Machine-learning estimates, not calculations

Sc2O3 (space group Ia-3), As migration by the interstitial mechanism, bixbyite, charge -1 by ML-estimated r2SCAN → rate-limiting migration barrier 1.21 eV
GaN (space group P63mc), Mn(Ga) diffusing via V(Ga) carrying total charge +1, wurtzite by ML-HSE06 → migration barrier 2.85 eV
orthorhombic YF3, Se_F–V_F complex in charge state 0 by surrogate HSE06 → activation energy for migration 1.61 eV
BeO, Hf_Be–V_Be pair in charge state 0, wurtzite by ML-estimated r2SCAN → migration barrier 2.55 eV
La2O3 (space group P-3m1), As migration by the interstitial mechanism, hexagonal, charge +1 by ML-predicted HSE06 → migration barrier 1.05 eV
SiC (space group F-43m), migration of interstitial Au, 3C, charge -1 by ML-r2SCAN → activation energy for migration 1.96 eV
zinc-blende CdTe, N in interstitial configuration with charge -1 by ML-estimated HSE06 → migration enthalpy 1.16 eV
WS2, Ta(i) in charge state +5, bulk 2H by ML-estimated HSE06 → hopping barrier for long-range diffusion 1.49 eV
GeO2 (space group P3121), +1 state of mobile interstitial Co, α-quartz by estimated r2SCAN → migration enthalpy 0.3 eV
BAs (space group F-43m), Be atom at an interstitial site in the +2 charge state, zinc-blende by ML-estimated r2SCAN → energy barrier for diffusion (excluding formation) 1.03 eV
HfO2, Co_int in the -1 charge state, polar orthorhombic by ML-estimated r2SCAN → energy barrier for diffusion (excluding formation) 1.07 eV
MgO, As_int in the +5 charge state, rock-salt by ML-estimated r2SCAN → migration barrier 3.17 eV
monoclinic zirconia, vanadium hopping between interstitial positions, net charge +5 by estimated r2SCAN → migration barrier 2.04 eV
ZnTe, C_i carrying total charge +2, zinc-blende by estimated r2SCAN → diffusion barrier 0.7 eV
CaF2 (space group Fm-3m), Zr interstitial with charge +2, fluorite-type by surrogate r2SCAN → migration barrier 2.24 eV
rhombohedral YOF, +3 state of diffusing Fe interstitials by ML-estimated r2SCAN → migration barrier 1.58 eV
Si (space group Fd-3m), diffusing Co interstitials carrying total charge +2, diamond-cubic by ML-HSE06 → migration barrier 0.66 eV
diamond, Cr on interstitial sites, q = 0 by surrogate HSE06 → diffusion barrier 2.58 eV
ZnSe, Zr in interstitial configuration with charge +4, zinc-blende by surrogate HSE06 → hopping barrier for long-range diffusion 1.78 eV
Si3N4 (space group P63/m), migration of interstitial Cd, β-phase, charge +2 by ML-r2SCAN → migration barrier 0.04 eV
θ-Al2O3, substitutional Cu on the Al sublattice diffusing with a Al vacancy in charge state -5 by ML-r2SCAN → kinetic barrier to long-range diffusion 2.12 eV
SnO (space group P4/nmm), Hf migration by the interstitial mechanism, tetragonal, charge +3 by ML-estimated r2SCAN → kinetic barrier to long-range diffusion 1.25 eV
Ga2O3 (space group C2/m), interstitially diffusing Cd in the +2 charge state, β-phase by ML-r2SCAN → migration barrier 0.6 eV
zinc-blende GaP, Be_Ga-V_Ga pair [-4] by surrogate r2SCAN → migration barrier 2.08 eV